Surrogate-model predictions

{"compound": "ZnO (zinc oxide)", "system": "interstitial fluorine diffusion, singly positive", "method": "estimated HSE06 hybrid DFT", "migration barrier [eV]": 1.83}
{"compound": "InP (indium phosphide)", "system": "interstitial aluminum diffusion, singly positive", "method": "surrogate r2SCAN meta-GGA", "migration barrier [eV]": 1.2}
{"compound": "CoSi2", "space_group": "Fm-3m", "system": "Ta migration by the vacancy mechanism, fluorite-type, on Si's site, paired with a vacancy of Si", "method": "surrogate r2SCAN meta-GGA", "migration barrier [eV]": 2.09}
{"compound": "cuprite cuprous oxide", "space_group": "Pn3̄m", "system": "interstitial gold diffusion, singly positive", "method": "ML-r2SCAN meta-GGA", "migration barrier [eV]": 0.47}